Output of a DFT surrogate for materials that may not exist:

When CaAlCd3GaS7 (P-1) is calculated with ML-DD-r²SCANH with spin-orbit coupling, the predicted band gap is 3.73 eV.

We ran ML-HSE06 hybrid DFT on Cs3NaHg2Cl8 (P-3m1) and found that its predicted band gap is 4.25 eV.

We ran ML-HSE06 hybrid DFT on Ca2LaTaO6 (Pc) and found that its predicted band gap is 5.82 eV.

We ran ML-HSE06 hybrid DFT on LaV(PO4)2(SO4) (Cc) and found that its predicted band gap is 2.65 eV.

When Na3Ce2GaSe6 (C2/m) is calculated with ML-HSE06 hybrid DFT, the predicted band gap is 1.72 eV.

When Cs3AgO2 (I2_12_12_1) is calculated with ML-HSE06 hybrid DFT, the predicted band gap is 2.69 eV.

We ran ML-DD-RSH-CAM with spin-orbit coupling on CsAg5I6 (Pmmn) and found that its predicted band gap is 3.50 eV.

When YMg2Ti3S8 (R-3m) is calculated with ML-GW (G₀W₀@r²SCAN), the predicted band gap is 0.87 eV.

When Ba5SnS6 (C2/m) is calculated with ML-HSE06 hybrid DFT, the predicted band gap is 2.69 eV.

We ran ML-HSE06 hybrid DFT on YSe2O (Cmcm) and found that its predicted band gap is 0.00 eV.

We ran ML-DD-r²SCANH with spin-orbit coupling on Ba(IO3)2 (P-3) and found that its predicted band gap is 6.35 eV.

When Sn3GeI2Cl6 (Cmcm) is calculated with ML-HSE06 hybrid DFT, the predicted band gap is 2.91 eV.

We ran ML-HSE06 hybrid DFT on Na2Cu3O6 (C2/m) and found that its predicted band gap is 1.24 eV.

When RbWO3F (P-6) is calculated with ML-DD-r²SCANH with spin-orbit coupling, the predicted band gap is 6.27 eV.

When FeGeF7 (P42/mmc) is calculated with ML-HSE06 hybrid DFT, the predicted band gap is 4.96 eV.

When Ba2Pd4Ge3P (P-4m2) is calculated with ML-HSE06 hybrid DFT, the predicted band gap is 0.00 eV.